Machine-learning estimates, not calculations

| Compound | Method | Remark | Result |
|---|---|---|---|
| Imm2 Cu2GeTe3(101) on P-3m1 SnS2(0001) | ML-predicted r2SCAN+rVV10 | this method failed a lab check: work of separation | work of separation per unit area 0.38 J/m^2 |
| hexagonal ZrB₂(101̄1)/C15 LuIr₂(111) stack | ML-predicted r2SCAN+rVV10 | - | work of separation per unit area 4.37 J/m^2 |
| hexagonal Ta₂AlC(0001)/cubic NbN(100) stack | ML-predicted r2SCAN+rVV10 | - | work of separation per unit area 3.4 J/m^2 |
| anti-ThCr2Si2-type La₂BiO₂(103)/orthorhombic Mg₂SiO₄(100) stack | ML-predicted r2SCAN+rVV10 | this method failed a lab check: work of separation | work of separation per unit area 1.17 J/m^2 |
| hexagonal Pt₂B(101̄0)/TiSi2-type RuAl₂(001) stack | ML-predicted r2SCAN+rVV10 | this method failed a lab check: work of separation | work of separation per unit area 3.79 J/m^2 |
| Pm-3m TbMg(100) on Pm-3m HfRu(100) | ML-predicted r2SCAN+rVV10 | - | work of separation per unit area 3.85 J/m^2 |
| trigonal ZrTe₂(0001)/C15 LuIr₂(111) stack | ML-predicted r2SCAN+rVV10 | - | work of separation per unit area 1.54 J/m^2 |
| cubic YPt₃(100)/α-Al(111) stack | ML-predicted r2SCAN+rVV10 | - | work of separation per unit area 4.46 J/m^2 |
| Pt(111) on top of B-ended CuAl2-structured W₂B(001) | ML-predicted r2SCAN+rVV10 | this method has passed no lab check, and failed one on pairs that react | interface separation energy 4.5 J/m^2 |
| C40 NbGe₂(101̄0)/trigonal SiO₂(101̄1) stack | ML-predicted r2SCAN+rVV10 | this method failed a lab check: work of separation | work of separation per unit area 2.22 J/m^2 |
| monoclinic Ta₂Se₃(101̄)/fluorite-type PrH₂(110) stack | ML-predicted r2SCAN+rVV10 | - | work of separation per unit area 1.2 J/m^2 |
| tetragonal Pd₄Se(110)/tetragonal TiAl(101) stack | ML-predicted r2SCAN+rVV10 | - | work of separation per unit area 4.6 J/m^2 |
| cubic Ca(111)/cubic NaCl(110) stack | ML-predicted r2SCAN+rVV10 | this method failed a lab check: work of separation | work of separation per unit area 0.41 J/m^2 |
| R-3m CdCN2(01-12) on Cmc21 Gd3GaO6(110) | ML-predicted r2SCAN+rVV10 | - | work of separation per unit area 1.19 J/m^2 |
| hexagonal Zr₅Ge₃(0001)/anti-ThCr2Si2-type Gd₂BiO₂(101) stack | ML-predicted r2SCAN+rVV10 | - | work of separation per unit area 2.31 J/m^2 |
| hexagonal Mg(101̄0)/orthorhombic Co₂Si(001) stack | ML-predicted r2SCAN+rVV10 | - | work of separation per unit area 2.49 J/m^2 |